A fitted model's guesses for materials that may not exist

We ran ML-r²SCAN on Mg3Ga6As8 (space group Pmm2, No. 25) (remark: without LO-TO splitting) and found that its highest-frequency Γ mode without LO–TO splitting is 325 cm⁻¹.
When GeAsS (space group Pnna, No. 52) is calculated with ML-r2SCAN+rVV10 (remark: without LO-TO splitting), the highest-frequency Γ mode without LO–TO splitting is 392 cm⁻¹.
When Ba3Mg2As4 (space group C2/m, No. 12) is calculated with ML-r2SCAN+rVV10 (remark: without LO-TO splitting), the highest-frequency Γ mode without LO–TO splitting is 302 cm⁻¹.
When Li2MnFe(BO3)2 (space group Cc, No. 9) is calculated with ML-r2SCAN+U (remark: without LO-TO splitting), the highest-frequency Γ mode without LO–TO splitting is 1320 cm⁻¹.
When LiGeBO4 (space group I-4, No. 82) is calculated with ML-HSE06 (remark: without LO-TO splitting), the highest-frequency Γ mode without LO–TO splitting is 1013 cm⁻¹.
When MgAlB3O7 (space group Cmme, No. 67) is calculated with ML-r²SCAN (remark: without LO-TO splitting), the highest-frequency Γ mode without LO–TO splitting is 1207 cm⁻¹.
We ran ML-r2SCAN+rVV10 on Hg2MnS3 (space group Cc, No. 9) (remark: without LO-TO splitting) and found that its highest-frequency Γ mode without LO–TO splitting is 312 cm⁻¹.
We ran ML-r²SCAN on CsK2Ho(NbO4)2 (space group P-3m1) (remark: without LO-TO splitting) and found that its highest-frequency Γ mode without LO–TO splitting is 924 cm⁻¹.